Y4Sc (Imma) by ML-r²SCAN => absorption of a small sphere in water (400 to 700 nm) 21.0 μm²/μm³
NaCd14In (Amm2) by ML-r²SCAN => absorption of a small sphere in water (400 to 700 nm) 6.04 μm²/μm³
Rh2PrSi2 (I4/mmm) by ML-r²SCAN => absorption of a small sphere in water (400 to 700 nm) 19.3 μm²/μm³
Al4InMg3Ca2 (P-4m2) by ML-r²SCAN => absorption of a small sphere in water (400 to 700 nm) 11.6 μm²/μm³
ScNi2P2 (P-3m1) by ML-r²SCAN => absorption of a small sphere in water (400 to 700 nm) 16.6 μm²/μm³
Ti4GeSiC2 (P-6m2) by ML-r²SCAN => absorption of a small sphere in water (400 to 700 nm) 13.2 μm²/μm³
EuNiAl (Pbcm) by ML-r²SCAN => absorption of a small sphere in water (400 to 700 nm) 18.5 μm²/μm³
Sc3AsS (Pnma) by ML-r²SCAN => absorption of a small sphere in water (400 to 700 nm) 18.9 μm²/μm³
Zn4Ag5Si (P4/mmm) by ML-r²SCAN => absorption of a small sphere in water (400 to 700 nm) 14.5 μm²/μm³
Mg3AgMo4Ir6Pt2 (Cmc21) by ML-r²SCAN => absorption of a small sphere in water (400 to 700 nm) 8.69 μm²/μm³
Ca3Cu2Zn2Sb4 (Immm) by ML-r²SCAN => absorption of a small sphere in water (400 to 700 nm) 7.01 μm²/μm³
Y2Co5B4 (Fmmm) by ML-r²SCAN => absorption of a small sphere in water (400 to 700 nm) 16.6 μm²/μm³
NiMgSi (Pnma) by ML-r²SCAN => absorption of a small sphere in water (400 to 700 nm) 21.3 μm²/μm³
Pt3Te2 (P-3m1) by ML-r²SCAN => absorption of a small sphere in water (400 to 700 nm) 17.6 μm²/μm³
RhNb2B2 (P4/mbm) by ML-r²SCAN => absorption of a small sphere in water (400 to 700 nm) 10.7 μm²/μm³
Ga4Ti4Mg4HoY3 (Amm2) by ML-r²SCAN => absorption of a small sphere in water (400 to 700 nm) 17.1 μm²/μm³